Surrogate-model predictions

Crystal, Theory, Remark, Work of separation [J m⁻²]
cubic Cr (110)/rhombohedral Ca2PI (10-14), ML-r2SCAN+rVV10, this method failed a lab check: work of separation, 1.6
Pt (001) bonded to rock salt-type ZrC (110), ML-r2SCAN+rVV10, "this method has passed no lab check, and failed one on pairs that react", 4.9